Neural-network predictions for materials that may not exist (not first-principles results):

| crystal | space group | method | G [GPa] |
|---|---|---|---|
| CsLaSiO4 | Pnma | ML-r²SCAN+D4 | 34.4 |
| NiVMg2Hf3O10 | I-4m2, #119 | ML-r²SCAN+U | 76 |